This document contains no calculations or measurements, only machine-learned estimates of what each named method would give. Some random noise has been added.

What does estimated HSE06 give for the defect-pair binding energy (all species neutral, positive for attraction) of the Se-on-O substitution as a nearest neighbour of an extra Mo atom between lattice sites in monoclinic HfO2? 0.36 eV.
With exchange and correlation described by estimated HSE06, the complex binding energy (sum of the two neutral formation energies minus that of the neutral pair) for a defect pair in zinc-blende ZnSe with Mn substituting for Zn next to the Zn vacancy is 2.6 eV.
[estimated HSE06] The pair dissociation energy (energy needed to split the neutral pair into isolated neutral defects) for the Au adatom taken up by a vacancy on the Se sublattice in monolayer MoSe2 is about 2.8 eV.
In this work, the binding energy (energy released when two neutral defects form a neutral pair) for the Ta_i defect paired with a single W interstitial at nearest-neighbour distance in Y2O3 at the estimated HSE06 level is 1.4 eV.
The entry for Pd on the Mo sublattice and the C_S substitutional defect side by side in monolayer MoS2 records the estimated HSE06 binding energy (separated minus paired, all defects neutral) as about 1.87 eV.
Estimated neutral-pair binding energy for B on the C sublattice with substitutional Ti as its nearest neighbour in C (Fd-3m) (estimated HSE06): 1.62 eV.
The estimated HSE06 value of the pair binding energy (energy of the isolated neutral defects minus that of the neutral pair) for an interstitial Hf atom with one Cl atom in place of a host O atom as its nearest neighbour in rutile SnO2 is -0.9 eV.
For one Cd atom in place of a host W atom as a nearest neighbour of Ru occupying one W site in bulk 2H-WSe2, the pair dissociation energy (energy needed to split the neutral pair into isolated neutral defects) at the estimated HSE06 level of theory is 0.8 eV.
The estimated HSE06 functional places the pair binding energy (neutral charge states, negative if unbound) for substitutional In on the B site immediately neighbouring interstitial Zr in BN (F-43m) at 0.4 eV.
For a system consisting of the Ti_Al substitutional defect and interstitial B on neighbouring sites in Al2O3 (R-3c), the estimated HSE06 pair binding energy (neutral charge states, negative if unbound) is 2.2 eV.
The short answer is that the estimated HSE06 pair binding strength (energy by which the neutral pair lies below its separate neutral constituents) for substitutional C on the O site and an extra Co atom between lattice sites in adjacent positions in the α-Al2O3 lattice is 6.6 eV.
Within estimated HSE06, the pair stabilization energy (energy saved by combining two neutral defects into a neutral complex) for the first-neighbour pair formed by one Ti atom in an interstitial position and a substitutional Se atom in C (Fd-3m) comes to 1.13 eV.
In estimated HSE06, the defect binding energy (pair and separate parts all uncharged, positive means bound) associated with one Al atom in place of a host Zr atom next to a single Se atom replacing O in HfZrO4 (Pc) is 1.63 eV.
In the estimated HSE06 description of a pair of adjacent defects in monolayer WS2 comprising N occupying one S site and Ca on the W sublattice, the binding energy (neutral pair relative to its separate neutral parts, positive if bound) is 1.10 eV.
